Estimated by a model fitted to DFT

* monoclinic HfO2 (space group P21/c), W on Hf's site next to interstitial Li: surrogate HSE06 hybrid DFT Eb for W_Hf⁺ + Li_i⁺ ⇌ (W_Hf-Li_i)²⁺ (positive if bound) -0.05 eV
* alpha-alumina (space group R-3c, rhombohedral), defect pair of Al-site Ge and Al-site Mo: ML-HSE06 hybrid DFT Eb for Ge_Al⁺ + Mo_Al⁺ ⇌ (Ge_Al-Mo_Al)²⁺ (positive if bound) -0.35 eV
* zincblende gallium phosphide, defect pair of P-site S and Ga-site Ti: ML-predicted HSE06 hybrid DFT Eb for S_P⁺ + Ti_Ga⁻ ⇌ (S_P-Ti_Ga)⁰ (positive if bound) 0.89 eV
* SiC (space group F-43m), Sr migration by the vacancy mechanism, 3C, on C's site, paired with a vacancy of C, charge -2: ML-HSE06 hybrid DFT migration barrier 4.67 eV
* monoclinic zirconia, defect pair of Zr-site Ga and O-site S: ML-HSE06 hybrid DFT (remark: shallow levels aren't counted) transition level (+/3+) above Ev 1.94 eV
* wurtzite aluminum nitride, aluminum divacancy: ML-predicted HSE06 hybrid DFT Eb for neutral defects (positive if bound) 0.84 eV
* ordered Hf0.5Zr0.5O2 (space group Pc, monoclinic), defect pair of O-site F and Hf-site Si, chemically ordered alloy: ML-predicted HSE06 hybrid DFT Eb for neutral defects (positive if bound) 0.8 eV
* germanium-I, defect pair of a substitutional O impurity and interstitial O: ML-predicted HSE06 hybrid DFT Eb for O_Ge⁰ + O_i⁰ ⇌ (O_Ge-O_i)⁰ (positive if bound) 1.2 eV
* sinoite (disilicon dinitride oxide), defect pair of an O vacancy and interstitial Cu: ML-estimated HSE06 hybrid DFT (remark: shallow levels aren't counted) double acceptor level (2-/-) above Ev 6.53 eV
* zincblende gallium arsenide (space group F-43m, cubic), defect pair of Ga-site W and interstitial Fe: surrogate HSE06 hybrid DFT Eb for W_Ga⁺ + Fe_i⁰ ⇌ (W_Ga-Fe_i)⁺ (positive if bound) 0.37 eV
* wurtzite gallium nitride, defect pair of Ga-site Li and Ga-site Sn: ML-predicted HSE06 hybrid DFT Eb for Li_Ga⁰ + Sn_Ga⁺ ⇌ (Li_Ga-Sn_Ga)⁺ (positive if bound) 0.26 eV
* quartz (silica) (space group P3221, trigonal), defect pair of Si-site Al and interstitial N: ML-estimated HSE06 hybrid DFT (remark: shallow levels aren't counted) double acceptor level (2-/-) above Ev 5.25 eV